Machine-learning estimates, not calculations

ML-r2SCAN+rVV10 gives Pm-3m TmTl(100) on P6/mmm AlB2(10-11) a work of interfacial separation of 2.79 J m-2.

ML-r2SCAN+rVV10 gives Fm-3m LaMg3(100) on Pm-3m YMg(110) a work of interfacial separation of 1.54 J m-2.